# Estimates from a network trained on simulations for known or invented materials

ML-r2SCAN predicts that CaNbSi<sub>2</sub>O<sub>7</sub> (space group C2) has a static dielectric constant of 12.3.
ML-r2SCAN gives HfRu<sub>8</sub>Si<sub>7</sub> (space group R3) a static dielectric constant of 43.7.